Estimated by a model fitted to DFT

## theta-aluminium oxide, In-on-Al substitution complexed with an Y-on-Al substitution
estimated HSE06 results
binding energy (positive if they attract) (In_Al(0) + Y_Al(0) → In_Al–Y_Al(0)): 0 eV

## monoclinic hafnium dioxide (P2_1/c, no. 14), P-on-Hf substitution complexed with an interstitial Cu atom
estimated HSE06 results
remark: shallow levels aren't counted
transition level above valence band (0/-2): 4.61 eV

## 3C-silicon carbide, Ba-on-Si substitution complexed with an interstitial H atom
ML-HSE06 results
binding energy (positive if they attract) (between neutral defects): 3.19 eV